Estimated by a model fitted to DFT

crystal, functional, remark, result
P4/mmm FePt(101) on I4/mmm VNi3(101), ML-predicted r2SCAN+rVV10, -, interface separation energy 4.8 J/m²
cubic TiIr3(111) on top of hexagonal SrAg5(11-21), ML-predicted r2SCAN+rVV10, -, interface separation energy 2.7 J/m²
Ni(111) in contact with Si-terminated Mo5Si3(110), ML-predicted r2SCAN+rVV10, "this method has passed no lab check, and failed one on pairs that react", work of interfacial separation per unit area 4.5 J/m²
Ta(110) in contact with BaSO4(100), ML-predicted r2SCAN+rVV10, this method failed a lab check: a work of adhesion's change between two substrates, work of interfacial separation per unit area 0.8 J/m²
cubic LuPd(100) on top of trigonal BaSb2O6(10-12), ML-predicted r2SCAN+rVV10, this method failed a lab check: work of separation, interface separation energy 3.8 J/m²
Pnma ZrGe(001) on Pm-3m NdCd(110), ML-predicted r2SCAN+rVV10, -, interface separation energy 2.1 J/m²
L12 NbIr3(110) on top of cubic LaRh2(110), ML-predicted r2SCAN+rVV10, -, interface separation energy 5 J/m²
hexagonal Ho(10-11) on top of hexagonal YGa2(10-11), ML-predicted r2SCAN+rVV10, -, interface separation energy 2.4 J/m²
zinc-blende ZnTe(110) on top of tetragonal Zr3GeO8(001), ML-predicted r2SCAN+rVV10, -, interface separation energy 0.3 J/m²
rock-salt TbTe(100) on top of cubic BaO(100), ML-predicted r2SCAN+rVV10, this method failed a lab check: work of separation, interface separation energy 0.5 J/m²
hexagonal InN(11-20) on top of rhombohedral CsICl2(01-12), ML-predicted r2SCAN+rVV10, -, interface separation energy 0.5 J/m²
spinel MgIn2S4(100) on top of cubic BaO(100), ML-predicted r2SCAN+rVV10, -, interface separation energy 0.6 J/m²
R-3m PdCoO2(01-15) on Pnma SrCaSi(001), ML-predicted r2SCAN+rVV10, this method failed a lab check: work of separation, interface separation energy 2.6 J/m²
R-3m LiPb(10-11) on Pm-3m YB6(111), ML-predicted r2SCAN+rVV10, -, interface separation energy 1.1 J/m²
cubic TiC(100) on top of orthorhombic Rh2S3(100), ML-predicted r2SCAN+rVV10, this method failed a lab check: work of separation, interface separation energy 1.7 J/m²
orthorhombic Pt2Ge3(001) on top of bcc Na(110), ML-predicted r2SCAN+rVV10, -, interface separation energy 1.4 J/m²
orthorhombic PtO2(010) on top of orthorhombic BaSiO3(001), ML-predicted r2SCAN+rVV10, -, interface separation energy 1 J/m²
TaN(10-11) [P-6m2] on top of orthorhombic Pt3Ge2(001), ML-predicted r2SCAN+rVV10, -, interface separation energy 3.4 J/m²
orthorhombic Cu2SnTe3(101) on top of tetragonal TiGa3(001), ML-predicted r2SCAN+rVV10, -, interface separation energy 1.6 J/m²
C2/m Sr2Ru3O10(100) on Fm-3m Co2MnSi(110), ML-predicted r2SCAN+rVV10, -, interface separation energy 2.2 J/m²
Y(0001) in contact with ZrSiO4(101), ML-predicted r2SCAN+rVV10, this method failed a lab check: a work of adhesion's change between two substrates, work of interfacial separation per unit area 2.2 J/m²
tetragonal TiH2(101) on top of D022 NbGa3(001), ML-predicted r2SCAN+rVV10, -, interface separation energy 2.5 J/m²
P4/mmm TaRu(110) on I4/mmm WSi2(101), ML-predicted r2SCAN+rVV10, -, interface separation energy 4.3 J/m²
monoclinic TaTe2(20-1) on top of orthorhombic Y4C5(010), ML-predicted r2SCAN+rVV10, -, interface separation energy 1.5 J/m²
hexagonal Ti(0001) on top of orthorhombic TlF3(101), ML-predicted r2SCAN+rVV10, this method failed a lab check: work of separation, interface separation energy 9.5 J/m²
tetragonal CuGaSe2(101) on top of cubic ZnSe(110), ML-predicted r2SCAN+rVV10, -, interface separation energy 0.3 J/m²
Ce(111) on YOF(0001) (rhombohedral oxyfluoride structure), ML-predicted r2SCAN+rVV10, this method failed a lab check: a work of adhesion's change between two substrates, work of interfacial separation per unit area 0.8 J/m²
L12 NbRh3(110) on top of orthorhombic Pd3S(001), ML-predicted r2SCAN+rVV10, -, interface separation energy 3.8 J/m²
Heusler Co2FeSi(110) on top of cubic RuAl(110), ML-predicted r2SCAN+rVV10, -, interface separation energy 4.5 J/m²
Al(001) in contact with OsO2(110), ML-predicted r2SCAN+rVV10, "this method has passed no lab check, and failed one on pairs that react", work of interfacial separation per unit area 3.1 J/m²
P-43m Cu3TaSe4(100) on P4/n SrBr2(001), ML-predicted r2SCAN+rVV10, -, interface separation energy 0.4 J/m²
Pd(001) in contact with Nb2O5(110), ML-predicted r2SCAN+rVV10, this method failed a lab check: a work of adhesion's change between two substrates, work of interfacial separation per unit area 1.2 J/m²